* Pr$_{2}$Mg$_{2}$I in No. 194: ML-r2SCAN+rVV10 rigidity modulus 20.0 GPa
* PdO2 in P3: ML-r2SCAN rigidity modulus 61 GPa
* SrHfBr$_{6}$ in No. 146: ML-r2SCAN+U rigidity modulus 4.89 GPa
* K$_{6}$Be$_{3}$Si$_{3}$Te$_{4}$S$_{8}$ in No. 2: ML-r2SCAN rigidity modulus 9.9 GPa